ML-r2SCAN predicts that trigonal ordered Ta$_{0.5}$Nb$_{0.5}$Se (space group P3m1) has a mean interband ε2 from 800 to 2500 nm of 23.5.
ML-r2SCAN gives hexagonal B1 Mg3 Nb1 Rh7 Sc5 (space group P$\bar{6}$2m) a mean interband ε2 from 800 to 2500 nm of 44.6.
ML-r2SCAN predicts that orthorhombic As1 Pd5 Zn2 (space group Pbam) has a mean interband ε2 from 800 to 2500 nm of 45.9.
ML-r²SCAN+rVV10 predicts that rhombohedral Ag1 As1 Ca2 (space group R3m) has a mean interband ε2 from 800 to 2500 nm of 11.7.
ML-r2SCAN predicts that monoclinic La6 Mg1 Pb2 Zr3 (space group C2/m) has a mean interband ε2 from 800 to 2500 nm of 46.4.
ML-r2SCAN predicts that Ba3Mg7In8Si7Rh7Au10 (space group Amm2) has a mean interband ε2 from 800 to 2500 nm of 36.7.
ML-r2SCAN predicts that La6In3Cu8Si9Ni4 (space group Pnma) has a mean interband ε2 from 800 to 2500 nm of 31.8.
ML-r2SCAN gives tetragonal Rh3 Se5 (space group P4/mmm) a mean interband ε2 from 800 to 2500 nm of 20.8.
ML-r2SCAN gives tetragonal Bi4 Nb1 O9 Te2 Y2 (space group P4/mmm) a mean interband ε2 from 800 to 2500 nm of 1.7.
ML-r2SCAN predicts that tetragonal Hf1 Mo2 Pd9 (space group I4/mmm) has a mean interband ε2 from 800 to 2500 nm of 39.8.
ML-r2SCAN gives orthorhombic Cu13 Mg3 (space group Amm2) a mean interband ε2 from 800 to 2500 nm of 21.7.
ML-r2SCAN predicts that tetragonal Mg1 Ru4 Ta5 (space group P4/mmm) has a mean interband ε2 from 800 to 2500 nm of 40.0.
ML-r2SCAN predicts that Ta4GeAs2S (space group P-6m2) has a mean interband ε2 from 800 to 2500 nm of 35.5.
ML-r²SCAN+rVV10 predicts that HfNbPt4 (space group C2/m) has a mean interband ε2 from 800 to 2500 nm of 14.2.
ML-r2SCAN predicts that tetragonal Ca1 Cl2 In1 (space group P4/mmm) has a mean interband ε2 from 800 to 2500 nm of 0.1.
ML-r2SCAN gives cubic Li1 S4 Tl2 (space group Fd$\bar{3}$m) a mean interband ε2 from 800 to 2500 nm of 3.8.
ML-r²SCAN+rVV10 predicts that orthorhombic Ag1 Au2 Ge1 Te4 (space group I222) has a mean interband ε2 from 800 to 2500 nm of 7.7.
ML-r2SCAN predicts that Sr8Rh5 (space group Pm-3m) has a mean interband ε2 from 800 to 2500 nm of 22.3.
ML-r2SCAN gives VTi2Ca4Ag4 (space group Cm) a mean interband ε2 from 800 to 2500 nm of 38.1.
ML-r2SCAN predicts that monoclinic Au4 Ba3 Sr2 (space group C2/m) has a mean interband ε2 from 800 to 2500 nm of 29.2.
ML-r2SCAN predicts that orthorhombic Co4 Ge6 Th2 Y1 (space group Fmmm) has a mean interband ε2 from 800 to 2500 nm of 27.7.
ML-r2SCAN gives tetragonal Al2 Ca1 Ni2 (space group P4/nmm) a mean interband ε2 from 800 to 2500 nm of 41.1.
ML-r2SCAN gives trigonal In2 Rh3 Sn1 (space group P$\bar{3}$m1) a mean interband ε2 from 800 to 2500 nm of 14.7.
ML-r2SCAN gives monoclinic Al1 C1 Ga1 Ni1 V3 (space group C2) a mean interband ε2 from 800 to 2500 nm of 36.8.